Crystal & Method & Remark & ΔEf [eV/atom] \\
\hline
Si-Y-O glass (cation ratio Si:Y = 50:50) & ML-r2SCAN+rVV10 & a learned potential made the glass & -3.4 \\